## monoclinic AlInSe₃ (C2/m), neutral Se monovacancy, at the Se-rich extreme
ML-r²SCAN+rVV10 results
defect formation enthalpy ΔHf: 1.9 eV

## monoclinic Ti₂Cu₃NaO₆ (C2/m), neutral O monovacancy, at the O-rich extreme
ML-r²SCAN+U results
defect formation enthalpy ΔHf: 4.9 eV